| crystal | symmetry | system | functional | result |
|---|---|---|---|---|
| (101)-oriented V8Cr6GaC5 surface | Cccm | - | ML-RPBE | RPBE-calculated oxygen adsorption energy ΔE_O* -2.0 eV |
| (023)-oriented SrRhPtSi surface | Cmcm | - | ML-RPBE | RPBE-calculated hydrogen adsorption energy ΔE_H* -0.5 eV |
| (210)-oriented Y8NTe3S3 surface | P-4m2 | - | ML-r²SCAN | ΔE_O* (r2SCAN) -3.3 eV |
| (10-11)-oriented KTiTe2 surface | P-3m1 | - | ML-RPBE | RPBE-calculated hydrogen adsorption energy ΔE_H* 0.4 eV |
| UCoGe | Pnma | (101) surface | ML-RPBE | E_ads of CO (RPBE) -1.6 eV |
| (100)-oriented CuMg2AlS4 surface | I-4 | - | ML-r²SCAN | ΔE_F* (r2SCAN) -1.4 eV |
| (100)-oriented K3Tb2BeGe3 surface | Aem2 | - | an ML model of the study of adsorption in HSE06 (starting from r2SCAN's structures) | ΔE_ads(CO) at the HSE06 level -0.8 eV |
| CaAl3Ge2BiO11 | Pccm | (011) surface | an ML model of the study of adsorption in HSE06 (starting from r2SCAN's structures) | ΔE_ads(OH) at the HSE06 level 1.4 eV |
| MgV4N5 | I4/m | (001) surface | ML-RPBE | RPBE-calculated hydrogen adsorption energy ΔE_H* 0.1 eV |
| (100)-oriented Ca6Be39Bi8Sb3 surface | Fm-3c | - | ML-r²SCAN | ΔE_H* (r2SCAN) -1.0 eV |
| (20-1)-oriented Mg4Sb19Pd14Ru6 surface | C2/m | - | ML-RPBE | E_ads of CO (RPBE) -1.3 eV |
| (10-12)-oriented CaZr3PaAg3Sb5 surface | P-3m1 | - | ML-r²SCAN | ΔE_S* (r2SCAN) -2.5 eV |
| (112)-oriented LaV2Ga4 surface | I4/mmm | - | ML-RPBE | E_ads of NH (RPBE) -0.7 eV |
| (11-1)-oriented Nd2MoC2 surface | C2/c | - | ML-RPBE | RPBE-calculated carbon adsorption energy ΔE_C* 1.7 eV |
| (110)-oriented Zn2CdTeSe2 surface | Cmc2_1 | - | an ML model of the study of adsorption in HSE06+D4 (starting from r2SCAN+rVV10's structures) | O adsorption energy (HSE06+D4) 2.1 eV |
| (010)-oriented Mg2Al3Si5As7 surface | P-1 | - | ML-RPBE | E_ads of CH3 (RPBE) 0.3 eV |